Estimates only: a machine-learned model predicted what each named method would give, and no value below is a calculation or measurement. Some random noise has been added.

For the neutral complex binding energy of a single H interstitial and one Au atom in an interstitial position in adjacent positions in the SiGe (F-43m) lattice, ML-estimated HSE06 yields 1.5 eV.
Method: ML-estimated r2SCAN; property: interface segregation energy (lowest-energy interface site minus semiconductor bulk site); structure: substitutional Ga at the boundary between Si(111) and a film of CaGe2 (remark: an idealized interface); value: -0.5 eV.
Turning to the Ca/SiGe(001) interface with the N interstitial (remark: an idealized interface), the ML-estimated r2SCAN best-site segregation energy amounts to -3.3 eV.
In the ML-estimated r2SCAN description of a substitutional P atom at the Si(110) face beneath a layer of Yb (remark: an idealized interface), the bulk-to-interface transfer energy (dopant energy at the best interface site minus that in the semiconductor) is about -1.52 eV.
ML-estimated r2SCAN puts the segregation energy (dopant energy at the best interface site minus that inside the semiconductor) for Te substituting for Si at the LaSe/SiGe(001) interface (remark: an idealized interface) at -1.8 eV.
Here the neutral binding energy (referenced to the two isolated neutral defects, positive if pairing is favoured) for Re on the Ge sublattice paired with the Al-on-Ge substitution at nearest-neighbour distance in SiGe (F-43m) is given by ML-estimated HSE06 as -0.16 eV.
Using ML-estimated r2SCAN+rVV10, we find that the relaxed separation work (lower of the values for leaving the impurity on the film or on the substrate) for In(101) on orthorhombic perovskite-type YAlO3(100) with 0.45 ML of N trapped beneath the film (remark: this method failed a lab check: a work of adhesion's change between two substrates) is 0.84 J/m2.
Method: ML-estimated r2SCAN; property: interfacial work of separation (both surfaces relaxed, impurity retained by the one that binds it more strongly); structure: an interface holding 9.7 atoms of Ti per square nanometre between Al(111) and V-ended VB2(0001) (aluminium diboride structure) (remark: not checked against measurements); value: 4.2 J/m².
This section concerns cubic BN containing substitutional Sn on the B site and P at a site normally held by B as nearest neighbours, whose pair binding energy (energy of the isolated neutral defects minus that of the neutral pair) in ML-estimated HSE06 is 0.6 eV.
Here the interstitial binding energy (relative to the existing neutral cluster and a distant neutral interstitial, positive if bound) for an interstitial B atom bound to the dopant-decorated vacancy P2V in germanium is given by ML-estimated HSE06 as 4.3 eV.
When substitutional Ga located at the Si(111)/Rh2Si boundary (remark: an idealized interface) is treated with ML-estimated r2SCAN, the segregation energy per dopant atom is -0.7 eV.
The entry for a film of Na(110) on LaAlO3(10-10) (rhombohedral perovskite structure) with Mn at a dose of 3.6e14 cm^-2 at the interface (remark: this method failed a lab check: a work of adhesion's change between two substrates) records the ML-estimated r2SCAN+rVV10 work of separation as about 0.6 J/m2.
For the defect-pair binding energy for Cu2O (Pn-3m) containing Re occupying one Cu site and the Cr_Cu substitutional defect as nearest neighbours (remark: all defects neutral), the ML-estimated HSE06 value is 3.2 eV.
Result for interstitial Mn in the interfacial region of YNi/Ge(110) (remark: an idealized interface), ML-estimated r2SCAN level, segregation energy (best interface site versus semiconductor bulk, negative values favour pile-up): -2.6 eV.
In the ML-estimated HSE06 description of SiGe (F-43m) containing N at an interstitial site and Mn at a site normally held by Si as nearest neighbours (remark: all defects neutral), the pairwise binding energy is 1.7 eV.
